| crystal | symmetry | case | theory | remark | result |
|---|---|---|---|---|---|
| amorphous In48Nb25Ag14Zn13 oxide | - | - | ML-r²SCAN | a learned potential made the glass | static dielectric constant 19.6 |
| hexagonal MnAs(10-10)/cubic BaS(100) | - | - | ML-r2SCAN+rVV10 | this method failed a lab check | work of separation 0.43 J/m² |
| Cs6PdPt2Cl18 | Cm | (010) surface, from the bulk band edges | ML-r2SCAN+rVV10 | - | ionization energy 6.59 eV |
| Fe6GaGe | P-6m2 | (21-30) surface | ML-r²SCAN | - | adsorption energy of O by r2SCAN -0.71 eV |